Estimated by a model fitted to DFT

ML-DFT-r2SCAN gives K migration by the vacancy mechanism in NiSi2 (space group Fm-3m) (fluorite-type, on Si's site, paired with a vacancy of Si) a migration barrier of 2.12 eV.

surrogate DFT-HSE06 predicts that migration of the Sc interstitial in cubic InP (indium monophosphide) (space group F-43m) (zinc-blende, +1 charge state) has a migration barrier of 1.23 eV.

estimated DFT-HSE06 gives a pair made of C-site B and C-site Na in 4H-carborundum a binding energy E_b (> 0 is attractive) for B_C′ + Na_C′′ -> (B_C-Na_C)′′′ of -0.47 eV.

ML-DFT-HSE06 gives a pair made of Sc-site Al and Sc-site Be in cubic scandium sesquioxide a binding energy E_b (> 0 is attractive) for E_F at the CBM of 0.12 eV.